# Properties predicted by machine learning for possibly hypothetical materials (not simulated directly)

Q: What does ML-DFT-r2SCAN give for monoclinic Ag6 Rh3 Si8 Te20 in P2₁?
A: The enthalpy of formation is -0.2 eV per atom.

Q: What does ML-r²SCAN+rVV10 give for amorphous C71H29 at 2.456 g/cm³ (remark: a learned potential made the glass)?
A: The elastic modulus is 367 GPa.

Task: estimate the ML-r²SCAN with HSE06 band edges result for the CoZn₁₃–Si(001) interface, with interfacial Be (remark: this method failed a lab check).
Answer: n-SBH 0.5 eV

Task: estimate the ML-r²SCAN+rVV10 with HSE06 band edges result for monolayer MoTe2 on PdBi2 (remark: this method failed a lab check).
Answer: n-SBH 0.4 eV

Task: estimate the ML-r²SCAN with HSE06 band edges result for a Cs-on-Ba substitution (Cs_{Ba}) in orthorhombic BaCu₂Se₂ (growth conditions most conducive to defect formation) (remark: further charges may be stable).
Answer: midgap formation energy -0.2 eV

Q: What does ML-DFT-r2SCAN give for Ir/Sn site exchange in tetragonal LaIrSn₃ intermetallic in I4mm (charge: 0)?
A: The formation energy of a close antisite pair is 2.0 eV.

Task: estimate the ML-DFT-r2SCAN result for tetragonal bismuth orthotantalate in I4₁/a (remark: without LO-TO splitting).
Answer: highest-frequency Γ mode without LO–TO splitting 816 1/cm

Q: What does ML-r²SCAN+U give for Sr2Fe7O18 in P-1?
A: The effective mass (holes) is 5 m_0.

Task: estimate the ML-DD-RSH-CAM result for a Sn-on-Cs substitution (Sn_{Cs}) in hexagonal Cs3 K3 Se4 Te2 in P6̄2m (remark: further charges may be stable).
Answer: acceptor level (0/-) above Ev 2.0 eV

Q: What does ML-r²SCAN with HSE06 band edges give for the ZrB₂–O-terminated diamond(110) interface (remark: this method failed a lab check)?
A: The n-SBH is 3.2 eV.

Task: estimate the ML-DFT-r2SCAN result for tungsten containing dissolved manganese at 600 kelvin.
Answer: Gibbs energy of GB segregation -0.7 eV

Task: estimate the ML-r²SCAN0 result for monoclinic Pt1 S32 Si15 in C2/m.
Answer: enthalpy of formation -0.7 eV per atom